ML-r2SCAN with hybrid band edges predicts that amorphous Ge0.9In0.1O1.95 on InP (remark: a learned potential made the glass; this method failed a lab check) has a conduction band offset (Ge0.9In0.1O1.95 relative to InP) of 1.1 eV.

ML-r2SCAN+rVV10 gives Y (10-10)/monolayer WSSe (Se side down) an unrelaxed work of adhesion of 1.4 J/m2.

ML-r2SCAN+rVV10 with HSE06 band edges predicts that MgGeN2 (100) [Pna21] on BN (111)B [F-43m] has a valence band offset (MgGeN2 relative to BN) of -0.8 eV.

ML-DFT-r2SCAN predicts that NaMgCoH6 [F-43m] has a valence-band hole effective mass of 23 m₀.

ML-RPBE predicts that a (1 0 0)-oriented surface of InZn4Cu15 [P4/mmm] has a ΔE_OH* (RPBE) of 0.0 eV.

ML-r2SCANh gives Al16BeRa15O40 [P1] an E_form of -3.2 eV per atom.

ML-r2SCANh predicts that V3TaCs4O8F8 [P2/c] (remark: without LO-TO splitting) has a maximum zone-center phonon frequency (no LO-TO splitting) of 1052 cm^-1.

ML-DFT-r2SCAN gives a (1 1 1)-oriented surface of Cr2WV [Fm-3m] a WF of 3.9 eV.

ML-DFT-r2SCAN gives a (30-32)-oriented surface of SnRhHo [P-62m] a surface energy of 1.3 J/m2.

ML-DFT-r2SCAN gives RhBi/SiGe (001) a specific interface energy γi of -0.3 J/m2.

ML-r2SCAN+U gives AgFeP4O12 [C2/c] (remark: without LO-TO splitting) a maximum zone-center phonon frequency (no LO-TO splitting) of 1311 cm^-1.

ML-DFT-HSE06 gives a (10-12)-oriented surface of ScCaIO6 [P-31c] (from the bulk band edges) a VBM depth below vacuum of 8.5 eV.